Estimated by a model fitted to DFT

Calculations on Se_N-Sn_Si in β-silicon nitride in P63/m with ML-predicted DFT-HSE06 (remark: shallow levels aren't counted) yield a transition level below conduction band (-1/-3) of 0.16 eV.
With estimated DFT-HSE06, we obtain for Li on Al's site next to Sr on Al's site in rhombohedral LaAlO3 in R-3c (remark: shallow levels aren't counted) a transition level below conduction band (-1/-3) of 3.99 eV.
Calculations on Bi_Ge-Li_i in germanium (Ge) with ML-DFT-HSE06 (remark: shallow levels aren't counted) yield a transition level below conduction band (+2/0) of 0.17 eV.
Calculations on F_O-Li_i in wurtzite beryllium oxide with surrogate DFT-HSE06 (remark: shallow levels aren't counted) yield a transition level below conduction band (+2/0) of 3.25 eV.
Calculations on Pd_Si-S_C in 3C-silicon carbide with ML-predicted DFT-HSE06 (remark: shallow levels aren't counted) yield a transition level below conduction band (+1/0) of 1.29 eV.
Calculations on S_O-Fe_i in zinc oxide (ZnO) with ML-predicted DFT-HSE06 (remark: shallow levels aren't counted) yield a transition level below conduction band (+3/+2) of 2.19 eV.
Calculations on C_La-Zn_La in A-type lanthana with estimated DFT-HSE06 (remark: shallow levels aren't counted) yield a transition level below conduction band (+2/+1) of 4.45 eV.
Calculations on As_Si-C_i in α-quartz silica with estimated DFT-HSE06 (remark: shallow levels aren't counted) yield a transition level below conduction band (-1/-3) of 0.79 eV.